A fitted model's guesses (not first-principles results):

compound; space group; case; functional; result
Rh₂BaS₂O₂; P2₁/m; -; ML-DFT (r2SCAN); r2SCAN-BTE orientationally averaged lattice thermal conductivity at room temperature in the isotopically pure limit 7.7 W/m·K
AgZn2BS4; I-42m; -; ML-DFT (r2SCAN); r2SCAN-BTE orientationally averaged lattice thermal conductivity at room temperature in the isotopically pure limit 4.5 W/m·K
RuMnPrO₅; P1̄; temperature: 300 K; ML-r²SCAN+U; isotopically pure lattice thermal conductivity 5.8 W/m·K
Cd₂MgS₃; Imm2; temperature: 300 K; ML-r²SCAN+rVV10; isotopically pure lattice thermal conductivity 8.4 W/m·K
MgLa₂Ca₂C₉; Pn3̄m; temperature: 300; ML-DFT (r2SCAN); r2SCAN-BTE orientationally averaged lattice thermal conductivity at room temperature in the isotopically pure limit 4.1 W/m·K
Cs2KCd2AgBr8; Amm2; temperature: 300; ML-r²SCAN+rVV10; r2SCAN-BTE orientationally averaged lattice thermal conductivity at room temperature in the isotopically pure limit 0.240 W/m·K
TiCr₂MnO₆; C2; temperature: 300 K; ML-r²SCAN+U; isotopically pure lattice thermal conductivity 14.1 W/m·K
lanthanum vanadate; P6₂22; temperature: 300 K; ML-DFT (r2SCAN); isotopically pure lattice thermal conductivity 3.6 W/m·K
Cu6B12O25; P1; at 300 K; ML-r²SCAN+U; isotopically pure lattice thermal conductivity 6.2 W/m·K
BeSi2; P6222; at 300 K; ML-DFT (r2SCAN); isotopically pure lattice thermal conductivity 34 W/m·K
Cs₃Th₃GeAu₂Se₉; Pm; temperature: 300; ML-DFT (r2SCAN); r2SCAN-BTE orientationally averaged lattice thermal conductivity at room temperature in the isotopically pure limit 0.48 W/m·K
CoInF₆; C2/m; temperature: 300 K; ML-r²SCAN+rVV10; isotopically pure lattice thermal conductivity 3.6 W/m·K